{"compound": "crystalline IrN on amorphous HfO2", "method": "ML-DFT (r2SCAN)", "remark": "a learned potential made the glass", "unrelaxed work of separation [J/m²]": 1.90}
{"compound": "a-ZrO2 with a MgSi overlayer", "method": "ML-DFT (r2SCAN)", "remark": "a learned potential made the glass", "unrelaxed work of separation [J/m²]": 2.38}
{"compound": "BaNb on amorphous ZrO2 with 2 O/nm² between them", "method": "ML-DFT (r2SCAN)", "remark": "a learned potential made the glass", "unrelaxed work of separation [J/m²]": 2.95}
{"compound": "a-HfO2 with a CrMn overlayer", "method": "ML-DFT (r2SCAN)", "remark": "a learned potential made the glass", "unrelaxed work of separation [J/m²]": 3.04}